Estimates, from a fitted model

Table. ML-estimated Debye temperature [K].
hexagonal SmPdAs [P6_3/mmc] = 259
MgGa2Si2 = 358
Te0.99Se0.01 = 152
CdP4Ga4Se = 354
V0.3Ca0.7 = 239
SmSeI = 156
Gd2Zn2GeO7 = 404
hexagonal DyAu4Ga [P6/mmm] = 185
hexagonal YGeAu0.5Pd0.5 [P6_3mc] = 296
Li3Zn2PS6 = 347
Yb2CdGe2 = 221
Sr7Nb3 = 155
CdCl = 160
Cr2.4Cu0.6Pt = 373
Ba2Cd(CuO2)4 = 318
NbSnO2 = 335
Mo0.948Al0.954Si0.2745Ge0.8235 = 440
Sr3Ta2ZnO9 = 364
cubic BiPdYb [F-43m] = 167
Mg3Bi0.0398Sb0.9552Gd0.995Te0.01 [P-3m1] = 262
HfRu2 = 311
HfSnAu2 = 160
Na0.74Al0.98Si1.26Ga0.014 = 397
Al14Rh3 = 463